{"compound": "Hf2 O6 Ti1", "space_group": "Pn3̄", "system": "300 K", "method": "ML-r2SCAN", "monoisotopic lattice thermal conductivity [W/(m·K)]": 4.4}
{"compound": "Cs1 P1 S5 Ti1", "space_group": "P1̄", "system": "temperature: 300", "method": "ML-r2SCAN+rVV10", "isotopically pure average lattice thermal conductivity at 300 K (r2SCAN, BTE) [W/(m·K)]": 0.84}
{"compound": "Li2PbF6", "space_group": "P42/mnm", "system": "at 300 K", "method": "ML-r2SCAN", "monoisotopic lattice thermal conductivity [W/(m·K)]": 1.94}
{"compound": "Ca1 I1 In1 O6", "space_group": "I4₁/amd", "system": "300 K", "method": "ML-r2SCAN", "monoisotopic lattice thermal conductivity [W/(m·K)]": 6.2}
{"compound": "Ga2 In1 Se4", "space_group": "Cc", "method": "ML-r2SCAN", "isotopically pure average lattice thermal conductivity at 300 K (r2SCAN, BTE) [W/(m·K)]": 0.58}
{"compound": "SrSc3Bi4W3IO20", "space_group": "P21/c", "system": "at 300 K", "method": "ML-r2SCAN", "monoisotopic lattice thermal conductivity [W/(m·K)]": 1.64}
{"compound": "C2 Ca2 Zr1", "space_group": "P2₁/c", "method": "ML-r2SCAN", "isotopically pure average lattice thermal conductivity at 300 K (r2SCAN, BTE) [W/(m·K)]": 4.7}
{"compound": "Br1 H2 Hg1 N1", "space_group": "Pmma", "system": "300 K", "method": "ML-r2SCAN+rVV10", "monoisotopic lattice thermal conductivity [W/(m·K)]": 1.68}
{"compound": "La1 O12 Ta7", "space_group": "P2₁/c", "method": "ML-r2SCAN", "isotopically pure average lattice thermal conductivity at 300 K (r2SCAN, BTE) [W/(m·K)]": 4.4}
{"compound": "Cs2CaCl4", "space_group": "Pbam", "system": "temperature: 300", "method": "ML-r2SCAN", "isotopically pure average lattice thermal conductivity at 300 K (r2SCAN, BTE) [W/(m·K)]": 0.64}
{"compound": "K4Si3GeSe10", "space_group": "C2/c", "system": "at 300 K", "method": "ML-r2SCAN+rVV10", "monoisotopic lattice thermal conductivity [W/(m·K)]": 0.35}
{"compound": "Mg4 Po1 Se3", "space_group": "C2/m", "system": "temperature: 300", "method": "ML-r2SCAN+rVV10", "isotopically pure average lattice thermal conductivity at 300 K (r2SCAN, BTE) [W/(m·K)]": 2.57}
{"compound": "N1 O6 Sb1 Sr1", "space_group": "P312", "system": "300 K", "method": "ML-r2SCAN", "monoisotopic lattice thermal conductivity [W/(m·K)]": 5.8}
{"compound": "S4 Sc2 Sn1", "space_group": "C2/m", "method": "ML-r2SCAN", "isotopically pure average lattice thermal conductivity at 300 K (r2SCAN, BTE) [W/(m·K)]": 1.62}
{"compound": "K2 Pu1 Se3", "space_group": "C2/m", "system": "300 K", "method": "ML-r2SCAN+rVV10", "monoisotopic lattice thermal conductivity [W/(m·K)]": 1.74}
{"compound": "Cu1 Ge1 In1 S4", "space_group": "I4̄", "system": "300 K", "method": "ML-r2SCAN+rVV10", "monoisotopic lattice thermal conductivity [W/(m·K)]": 7.7}